ML estimates for materials that may not exist (not first-principles results)

When the S vacancy (V_S) in orthorhombic Mg2GeS4 [Pnma] (in the growth that favours it most) is calculated with ML-r2SCAN with HSE06 band edges (remark: further charges may be stable), the E_form (EF at midgap) is 1.47 eV.